Properties predicted by machine learning for possibly hypothetical materials (not first-principles results).

| Crystal | Space group | System | Theory | Remark | Result |
|---|---|---|---|---|---|
| C$_{4}$H$_{10}$CaN$_{2}$O$_{5}$ | Pnn2 | - | ML-HSE06 | - | predicted bandgap 6.42 eV |
| (100) YCuS$_{2}$ surface | C2/m | - | ML-r²SCAN | - | surface energy σ 0.44 J m⁻² |
| CuCo$_{8}$Pt$_{2}$ | C2/m | - | ML-r²SCAN | - | plasma energy 5.43 eV |
| GaSb$_{0.125}$As$_{0.875}$/Sn$_{0.0625}$Ge$_{0.9375}$ heterojunction (substrate: GaAs(001)) | - | - | ML-HSE06 + SOC | this method failed a lab check | conduction band offset of the second layer with respect to the first layer -0.02 eV |
| LaYMo8N10 | P-3 | (0001) surface | ML-r2SCAN+rVV10 | - | surface energy σ 2.27 J m⁻² |
| SbF$_{3}$ | P6/mmm | - | ML-r2SCAN+U | - | m$_{h}$* 1.74 m₀ |
| interface between CuAu (101) and Ti$_{2}$N (111) (anti-rutile structure) | - | - | ML-r2SCAN+rVV10 | this method failed a lab check | work of interfacial separation per unit area 2.70 J m⁻² |
| AgCd2F5 | P21 | - | ML-r²SCAN | without LO-TO splitting | ω$_{max}$(Γ) 418 cm^-1 |
| SrNbO$_{2}$N | P4mm | - | ML-r2SCAN+U | - | bulk modulus B$_{0}$ 127 GPa |
| Ba$_{4}$Mg$_{3}$Ag$_{2}$ | C2/m | - | ML-r²SCAN | - | plasma energy 2.38 eV |
| (001) CsSi surface | I4$_{1}$/acd | from the bulk band edges | ML-r²SCAN | - | ionization potential (IP) 2.06 eV |
| In$_{0.375}$Al$_{0.625}$As$_{0.625}$P$_{0.375}$/Ge heterojunction (substrate: GaAs(110)) | - | - | ML-HSE06 + SOC | this method failed a lab check | conduction band offset of the second layer with respect to the first layer -0.08 eV |
| LiEuGe$_{2}$ | Pnma | - | ML-r²SCAN | - | bulk modulus B$_{0}$ 47.1 GPa |
| crystalline ReC on amorphous Al2O3 | - | - | ML-r²SCAN | a learned potential made the glass | unrelaxed interfacial separation energy per unit area 1.19 J m⁻² |
| Ac2TiO5 | Pnma | neutral O vacancy, O-rich | ML-r²SCAN | - | energy of formation 6.00 eV |
| Si$_{0.375}$Ge$_{0.53125}$Sn$_{0.09375}$/ZnSe heterojunction (substrate: GaAs(001)) | - | - | ML-HSE06 + SOC | this method failed a lab check | conduction band offset of the second layer with respect to the first layer 0.05 eV |